Machine-learning estimates, not calculations

Fm-3m Mg2Si(111) covered by P4/mmm MnPd(101) by estimated r2SCAN+rVV10 (remark: this method failed a lab check: work of separation) -> interface separation energy 2.16 J m⁻²
R-3 Pd20Te7(01-12) covered by P-6m2 ZrTe(10-10) by estimated r2SCAN+rVV10 -> interface separation energy 1.15 J m⁻²
NiAl(110) on a WSi2(110) substrate by estimated r2SCAN+rVV10 (remark: this method has passed no lab check, and failed one on pairs that react) -> work of interfacial separation per unit area 3.42 J m⁻²
Im-3m Cr(100) covered by Pm-3m TiTc(100) by estimated r2SCAN+rVV10 -> interface separation energy 4.93 J m⁻²
Fm-3m BaSe(100) on P63mc ZnO(0001)A by estimated r2SCAN+rVV10 -> interface separation energy 0.98 J m⁻²
C2/m BaBiO3(10-1) covered by Fd-3m ZnGa2O4(110) by estimated r2SCAN+rVV10 -> interface separation energy 1.61 J m⁻²
P63/mmc Co(10-11) on P-4m2 InGaAs2(100) [zincblende (110)] by estimated r2SCAN+rVV10 (remark: this method failed a lab check: work of separation) -> interface separation energy 2.17 J m⁻²
I41/a SrZnF4(101) covered by I41/a CaMoO4(101) by estimated r2SCAN+rVV10 -> interface separation energy 1.43 J m⁻²
F-43m YNiBi(100) covered by Fm-3m Cu(100) by estimated r2SCAN+rVV10 (remark: this method failed a lab check: work of separation) -> interface separation energy 2.2 J m⁻²
Fm-3m Co(110) on P63mc GaN(11-20) by estimated r2SCAN+rVV10 (remark: this method failed a lab check: work of separation) -> interface separation energy 2.29 J m⁻²
Fm-3m Ni(100) covered by R-3m PtTe(0001) by estimated r2SCAN+rVV10 -> interface separation energy 2.25 J m⁻²
P-3m1 Sm2O2S(01-11) covered by Im-3m Na(100) by estimated r2SCAN+rVV10 (remark: this method failed a lab check: work of separation) -> interface separation energy 0.55 J m⁻²